Approximate values from a learned model for materials that may not exist

| Compound | Space group | Theory | Estimated band gap [eV] |
|---|---|---|---|
| Mn2 Nb1 Si1 | Fm-3m, no. 225 | ML-r2SCAN meta-GGA | 0.00 |
| Ga4Si | R-3m | ML-r2SCAN meta-GGA | 0.00 |
| As6 Mo1 | P-3m1, no. 164 | ML-DFT (PBEsol) | 0.00 |
| Al1 Au2 Ca1 In1 | P4/nmm, no. 129 | ML-r2SCAN meta-GGA | 0.00 |